Mn6AlGe in Pm-3
functional: ML-r²SCAN
formation energy: -0.13 eV per atom

CuAuBi in P-3m1
functional: ML-r2SCAN+rVV10
formation energy: 0.06 eV per atom